Estimated by a model fitted to DFT

Compound  Symmetry  Case  Theory  Remark  Donor level (+/0) above E$_{v}$ [eV]
InGaZnO4  P2/m  B on In's site next to Zn on Ga's site, an ordered alloy  ML-HSE06  shallow levels aren't counted  0.37